Machine-learning estimates, not calculations

cubic LaMg (100)/hexagonal LaSeF (10$\bar{1}$2) interface by ML-estimated r2SCAN+rVV10 (remark: this method failed a lab check: work of separation) => work of separation 1.4 J/m²
cubic LaPd$_3$ (111)/rhombohedral RbErO$_2$ (0001) interface by ML-estimated r2SCAN+rVV10 (remark: this method failed a lab check: work of separation) => work of separation 0.44 J/m²
cubic BaZrO$_3$ (100)/hexagonal YSF (10$\bar{1}$0) interface by ML-estimated r2SCAN+rVV10 => work of separation 0.6 J/m²
cubic YZn (100)/orthorhombic LaOS (110) interface by ML-estimated r2SCAN+rVV10 (remark: this method failed a lab check: work of separation) => work of separation 2.97 J/m²
Pt(111) on ZrSiO4(100) (zircon structure) by ML-estimated r2SCAN+rVV10 (remark: this method failed a lab check: a work of adhesion's change between two substrates) => work of separation 0.99 J/m²
cubic BP (100)/cubic CdTe (100) interface by ML-estimated r2SCAN+rVV10 => work of separation 1.58 J/m²
tetragonal ThOS (001)/monoclinic Ba$_2$Bi$_2$O$_5$ (100) interface by ML-estimated r2SCAN+rVV10 => work of separation 0.69 J/m²
cubic ZrC (100)/cubic ThRh$_3$ (100) interface by ML-estimated r2SCAN+rVV10 => work of separation 3.68 J/m²